Learned estimates of DFT results for materials that may not exist:

We ran ML-DFT-r2SCAN on YTe on CdZnTe2(110) and found that its interface energy is -0.38 J/m².